{"compound": "P213 CoSi(110) on Cc Cu2SiS3(010), fit 2", "method": "ML-r2SCAN+rVV10 with HSE06 band edges", "remark": "this method failed a lab check", "electron barrier [eV]": 1.57}
{"compound": "hexagonal Zn(0001)/hexagonal AlN(0001)A interface, lattice match 2", "method": "ML-r2SCAN+rVV10 with HSE06 band edges", "remark": "this method failed a lab check", "electron barrier [eV]": 2.47}
{"compound": "hexagonal ScB2(10-11)/monoclinic Te2O5(10-1) interface", "method": "ML-r2SCAN+rVV10 with HSE06 band edges", "remark": "this method failed a lab check", "electron barrier [eV]": 0.59}
{"compound": "Cmcm ZrGe2(010) on Fm-3m CaO(100)", "method": "ML-r2SCAN+rVV10 with HSE06 band edges", "remark": "this method failed a lab check", "electron barrier [eV]": 1.44}